Machine-learning estimates, not calculations

film of NiTe2(0001) on Pd3P2S8(0001) | estimated r2SCAN+rVV10 (remark: this method failed a lab check: work of separation) | work of separation: 0.2 J/m²
film of HoRh(111) on LaCu2(10-11) | estimated r2SCAN+rVV10 | work of separation: 2.9 J/m²
Cmcm CaAg(001) on Fd-3m PrMg2(100) | estimated r2SCAN+rVV10 | work of separation: 1.5 J/m²
film of MnPt(001) on Ca4As2O(001) | estimated r2SCAN+rVV10 (remark: this method failed a lab check: work of separation) | work of separation: 1.5 J/m²